Compound, Symmetry, Case, Method, Remark, Result
Be4CdTe5, I-4, (120) facet, ML-r2SCAN+rVV10, -, ionization potential 5.60 eV
amorphous Ge44Sb21Ga17Te18, -, -, an ML model of a learned potential, -, density 5.27 g/cm³
β-Ga2O3(001) contacted by Rh, -, -, ML-r2SCAN with HSE06 band edges, this method failed a lab check, electron barrier 1.24 eV
Pnma P2O5(100) on Pnma CsPbBr3(010), -, -, ML-r2SCAN+rVV10, this method failed a lab check, work of separation 0.20 J/m²
amorphous GaNdO3 on 4H-SiC, -, -, ML-r2SCAN with hybrid band edges, a learned potential made the glass; this method failed a lab check; 4f levels left out, electron barrier -0.14 eV
"Pd3Ta/amorphous Al2O3 interface, interfacial oxygen 4.5 nm⁻²", -, -, ML-r²SCAN, a learned potential made the glass; this method failed a lab check, effective work function 5.15 eV
In4K2O7, P-31m, "(10-10) facet, from the bulk band edges", ML-HSE, -, ionization potential 5.87 eV
HgAg2SiTe4, I-42m, lithium replacing mercury, ML-r2SCAN+rVV10 with HSE06 band edges, further charges may be stable, transition level above valence band (0/-1) 0.03 eV
Fm-3m NaI(100) on Pnma Mg2SiO4(010), -, -, ML-r2SCAN+rVV10 with HSE06 band edges, -, valence offset (film less substrate) 1.65 eV
AuRh3La4, Pmm2, (111) facet, ML-r²SCAN, -, surface energy 0.90 J/m2
Mo5ZrLa3N8, P-1, -, ML-r²SCAN, -, shear modulus 109 GPa
C4H5N3S, P-1, -, ML-DD-RSH-CAM with spin-orbit coupling, -, predicted band gap 5.27 eV
HgBe7Po4Te4, C2, carbon in an interstitial position, "an ML model of the study of a defect (r2SCAN, against HSE06's band edges)", further charges may be stable, "defect's formation energy in mid-gap, under the growth that favours it 3.87 eV"
Ga4Hg11As4Cl16, C2/m, -, ML-r2SCAN+rVV10, -, formation energy -0.84 eV/atom
AuCu7, P4/mmm, -, ML-r²SCAN, -, shear modulus 50 GPa
monoclinic TaSb2(001)/α-BiTaO4(010), -, -, ML-r2SCAN+rVV10 with HSE06 band edges, this method failed a lab check, electron barrier 1.04 eV
amorphous As35Al4Te61, -, -, ML-HSE, a learned potential made the glass, predicted gap without tail states 1.34 eV
Sr2Al(OH)6I·2H2O, P1, -, ML-r2SCAN+rVV10, -, electron effective mass 0.43 m_e
RbInSe2, I41/amd, -, ML-r²SCAN, -, electronic permittivity by r2SCAN 5.45
La3O4F, Cmcm, -, ML-r²SCAN, -, shear modulus 29.7 GPa
ScSnTe3, P21/m, (011) surface, ML-r²SCAN, -, adsorption energy of C by r2SCAN 4.11 eV
Au4Ag27Zr3LaSr, Pc, -, ML-r²SCAN, -, plasma frequency 3.16 eV
hafnon (HfSiO4), -, phosphorus replacing silicon, ML-PBE0, further charges may be stable, transition level above valence band (+1/0) 6.68 eV
Al2TiZrBa3O10, P-1, -, ML-r²SCAN, -, electron effective mass 3.6 m_e
PtRh2Fe, R-3m, -, ML-r²SCAN, -, plasma frequency 5.83 eV
amorphous Hf2Nb2O9 on SiGe, -, -, ML-r2SCAN with hybrid band edges, a learned potential made the glass; this method failed a lab check, electron barrier 0.87 eV
c-BN(001) contacted by ZrB2, -, -, ML-r2SCAN with HSE06 band edges, this method failed a lab check, electron barrier 2.89 eV
"non-crystalline Si–Y–B–O–N (26.6 at.% Si, 6.7 at.% Y, 6.3 at.% B, 35.6 at.% O and 24.7 at.% N)", -, -, ML-r2SCAN+rVV10, a learned potential made the glass, formation energy -2.22 eV/atom
"non-crystalline Al–Hf–Ti–Nb–O (12 at.% Al, 8.2 at.% Hf, 8.2 at.% Ti, 5.8 at.% Nb and 65.6 at.% O)", -, -, ML-r2SCAN+rVV10, a learned potential made the glass, density 5.37 g/cm³
ScLaO3, Pnma, "magnesium replacing lanthanum, in the growth environment that most promotes this defect", ML-r2SCAN with HSE06 band edges, further charges may be stable, formation energy with Fermi level in mid gap 0.43 eV
ScIn2CdAg2, R3m, -, ML-r2SCAN+rVV10, -, predicted band gap 0.00 eV
amorphous Ge22Si20S32Se26, -, -, ML-HSE, a learned potential made the glass, predicted gap without tail states 2.58 eV